Surrogate-model predictions

formula & theory & remark & W$_{sep}$ [J/m^2] \\
\hline
rhombohedral Ba$_2$BiSbO$_6$ (01$\bar{1}$2)/tetragonal MgSiAs$_2$ (001) interface & ML-predicted r2SCAN+rVV10 & - & 1.39 \\
tetragonal AgYTe$_2$ (001)/tetragonal Sr$_4$As$_2$O (001) interface & ML-predicted r2SCAN+rVV10 & - & 0.67 \\
orthorhombic TaB (010)/tetragonal BaS$_3$ (101) interface & ML-predicted r2SCAN+rVV10 & this method failed a lab check: work of separation & 3.09 \\
R-3m Bi3Se4(0001) on Pm-3m BaNbO3(111) & ML-predicted r2SCAN+rVV10 & - & 2.02 \\
monoclinic CuAl (001)/tetragonal BaTiO$_3$ (100) interface & ML-predicted r2SCAN+rVV10 & this method failed a lab check: work of separation & 2.37 \\
Pt(001) on Sr-ended SrMoO3(001) (cubic perovskite structure) & ML-predicted r2SCAN+rVV10 & this method has passed no lab check, and failed one on pairs that react & 2.01 \\
SiO$_2$ (110) [I$\bar{4}$2d]/rhombohedral Ga$_2$O$_3$ (01$\bar{1}$2) interface & ML-predicted r2SCAN+rVV10 & - & 1.48 \\
hexagonal Ni$_3$N (11$\bar{2}$1)/hexagonal MgB$_2$ (10$\bar{1}$0) interface & ML-predicted r2SCAN+rVV10 & - & 4.25 \\
hexagonal Ta$_4$AlC$_3$ (0001)/tetragonal Pt$_3$Ge (101) interface & ML-predicted r2SCAN+rVV10 & - & 5.03 \\
cubic BaMoO$_3$ (100)/orthorhombic TaB (010) interface & ML-predicted r2SCAN+rVV10 & - & 3.65 \\
cubic CdSe (110)/orthorhombic Sc$_2$Te$_3$ (001) interface & ML-predicted r2SCAN+rVV10 & - & 0.9 \\
P4/mmm FeNi(100) on Fd-3m Bi2Ru2O7(111) & ML-predicted r2SCAN+rVV10 & - & 2.8 \\
P6/mmm ZrB2(10-11) on P63/mmc Mg(0001) & ML-predicted r2SCAN+rVV10 & - & 2.14 \\
Fm3̄m platinum(111)/P4/mmm potassium tetrachloroplatinate (001) interface & ML-predicted r2SCAN+rVV10 & this method failed a lab check: work of separation & 0.32 \\
rhombohedral B$_6$P (10$\bar{1}$1)/TiO$_2$ (110) [P4$_2$/mnm] interface & ML-predicted r2SCAN+rVV10 & - & 2.13 \\
hexagonal V$_2$AlC (0001)/rhombohedral Zr$_3$O (11$\bar{2}$3) interface & ML-predicted r2SCAN+rVV10 & - & 4.11 \\
hexagonal Ta$_4$AlC$_3$ (0001)/6H SiC (0001)B interface & ML-predicted r2SCAN+rVV10 & this method failed a lab check: work of separation & 5.4 \\
cubic Th (100)/tetragonal WB (001) interface & ML-predicted r2SCAN+rVV10 & - & 3.69 \\
tetragonal Sn (101)/rhombohedral SrNiF$_6$ (11$\bar{2}$0) interface & ML-predicted r2SCAN+rVV10 & this method failed a lab check: work of separation & 1.91 \\
cubic Cu (110)/SiC (110) [F$\bar{4}$3m] interface & ML-predicted r2SCAN+rVV10 & this method failed a lab check: work of separation & 2.87 \\
hexagonal Tc (0001)/hexagonal YSi$_2$ (11$\bar{2}$0) interface & ML-predicted r2SCAN+rVV10 & - & 3.63 \\
Ti (0001) on BaF$_2$ (111) & ML-predicted r2SCAN+rVV10 & this method failed a lab check: a work of adhesion's change between two substrates & 0.97 \\
tetragonal NbGa$_3$ (001)/cubic LaPd$_3$ (100) interface & ML-predicted r2SCAN+rVV10 & - & 3.47 \\
cubic NdTe (100)/orthorhombic AlGaN$_2$ (010) [wurtzite (10-10)] interface & ML-predicted r2SCAN+rVV10 & this method failed a lab check: work of separation & 1.38 \\